A fitted model's guesses

ML-DFT (r2SCAN) gives SmMg₂Cu₄ (No. 71) a resistivity at 300 K of 15.3 μΩ cm.